1. Zn$_7$GeF$_{16}$ (space group C2): ML-r²SCAN+U (remark: without LO-TO splitting) top zone-centre optical mode 518 1/cm
2. Ba$_2$(AsO$_4$)F (space group Pnnm): ML-r2SCAN (remark: without LO-TO splitting) top zone-centre optical mode 845 1/cm
3. Y2S3 (space group C2/m): ML-r2SCAN (remark: without LO-TO splitting) top zone-centre optical mode 324 1/cm
4. Nd$_2$TiO$_5$ (space group P2$_1$/c): ML-r2SCAN (remark: without LO-TO splitting) top zone-centre optical mode 853 1/cm
5. CaScNi$_3$WO$_{10}$ (space group P-1): ML-r²SCAN+U (remark: without LO-TO splitting) top zone-centre optical mode 793 1/cm
6. SrFeAgRhF12 (space group P-1): ML-r2SCAN (remark: without LO-TO splitting) top zone-centre optical mode 646 1/cm
7. Dy2O2(CN2) (space group P-3m1): ML-r2SCAN (remark: without LO-TO splitting) top zone-centre optical mode 2153 1/cm
8. BiYO$_3$ (space group C2): ML-r2SCAN (remark: without LO-TO splitting) top zone-centre optical mode 608 1/cm
9. SrSnOTe (space group Pbcm): ML-r2SCAN (remark: without LO-TO splitting) top zone-centre optical mode 547 1/cm
10. LiBiF$_4$ (space group P4/mmm): ML-r2SCAN (remark: without LO-TO splitting) top zone-centre optical mode 431 1/cm
11. CrTiTaO$_6$ (space group P-42$_1$m): ML-r²SCAN+U (remark: without LO-TO splitting) top zone-centre optical mode 851 1/cm
12. LiYNpS$_4$ (space group Imma): ML-r²SCAN+rVV10 (remark: without LO-TO splitting) top zone-centre optical mode 359 1/cm
13. BaSeO4 (space group P21/c): ML-r2SCAN (remark: without LO-TO splitting) top zone-centre optical mode 903 1/cm
14. Mn$_{15}$InAs$_{12}$Rh (space group C2/m): ML-r2SCAN (remark: without LO-TO splitting) top zone-centre optical mode 257 1/cm
15. Rb2Ag3ReO6 (space group C2/m): ML-HSE06 (remark: without LO-TO splitting) top zone-centre optical mode 816 1/cm
16. CuSr$_2$CaS$_4$ (space group P2/m): ML-r²SCAN+rVV10 (remark: without LO-TO splitting) top zone-centre optical mode 307 1/cm
17. Rb$_5$SnF$_4$ (space group R-3c): ML-r²SCAN+U (remark: without LO-TO splitting) top zone-centre optical mode 276 1/cm
18. RbYbBr3 (space group Pnma): ML-r²SCAN+rVV10 (remark: without LO-TO splitting) top zone-centre optical mode 170 1/cm
19. magnesium uranium molybdenum oxide (Mg2UMoO6) (space group R3, rhombohedral): ML-r²SCAN+U (remark: without LO-TO splitting) top zone-centre optical mode 689 1/cm
20. C$_8$H$_8$Si$_2$CoN$_2$S$_2$ (space group C2/c): ML-r²SCAN+rVV10 (remark: without LO-TO splitting) top zone-centre optical mode 3237 1/cm
21. K4NbAlMo3O16 (space group Cm): ML-r2SCAN (remark: without LO-TO splitting) top zone-centre optical mode 1014 1/cm
22. Cu2V2O7 (space group C2/c): ML-PBEsol+U (remark: without LO-TO splitting) top zone-centre optical mode 966 1/cm
23. Ba(BrO3)2·Tl2O (space group C2/c): ML-r2SCAN (remark: without LO-TO splitting) top zone-centre optical mode 823 1/cm
24. LiMgHoS$_3$ (space group Cc): ML-HSEsol (remark: without LO-TO splitting) top zone-centre optical mode 394 1/cm